Approximate values from a learned model for materials that may not exist (not first-principles results).

With ML-r2SCAN, we obtain for Be14InBi (P-6m2, #187) (remark: probably metallic, and in good metals electrons carry most of the heat) a κL,min of 1.57 W/m-K.
Calculations on Ca2PtZn2 (Immm, #71) with ML-r2SCAN (remark: probably metallic, and in good metals electrons carry most of the heat) yield a κL,min of 0.551 W/m-K.